ZnNa₄TeO₆ (C2), substitutional Co on the Zn site by ML-DFT-HSE06 (remark: further charges may be stable) => (+/0) thermodynamic transition level above the valence band edge 1.48 eV
glassy Ta₀.₃₉Ti₀.₃₅Al₀.₂₆O₂.₀₆₅ by ML-DFT-r2SCAN (remark: a learned potential made the glass) => static relative permittivity 17.9
GaSb/In₀.₃₁₂₅Ga₀.₆₈₇₅As₀.₅Sb₀.₅ grown on GaSb(001) by ML-HSE06 + SOC (remark: this method failed a lab check) => valence band offset ΔE_v (positive if lower in In₀.₃₁₂₅Ga₀.₆₈₇₅As₀.₅Sb₀.₅) 0.17 eV
WZnO₄ (C2/m) by ML-DFT-r2SCAN => effective mass of holes 3.5 mₑ
Pd₉Zr₂Te (P4/mmm), (211) facet by ML-DFT-r2SCAN => E_vac − E_F 4.52 eV
NiScHf₅N₄ (I4) by ML-DFT-r2SCAN => ρ(300 K) 40.1 μΩ-cm
In0.0625Al0.9375P/GaAs0.3125P0.625Sb0.0625 on GaAs(001) by ML-HSE06 + SOC (remark: this method failed a lab check) => valence band offset ΔE_v (positive if lower in GaAs₀.₃₁₂₅P₀.₆₂₅Sb₀.₀₆₂₅) -0.80 eV
Zn₄Se₃Cl₂ (Pmn2₁), (101) facet by ML-r2SCAN+rVV10 => surface energy per unit area 0.41 J/m²
Ca₂Sb₂O₈ (P1̄) by ML-DFT-r2SCAN (remark: without LO-TO splitting) => highest optical phonon frequency at Γ 846 1/cm
BiRh₂Sb (P6̄m2), (112̄0) facet by ML-r2SCAN+rVV10 => surface energy per unit area 1.34 J/m²
GaCo₄Nb (F4̄3m) by ML-DFT-r2SCAN => heat of formation -0.09 eV/atom
Sn₇Tl₅LiCs₆ (P1) by ML-DFT-r2SCAN => high-frequency dielectric constant ε_∞ 9.9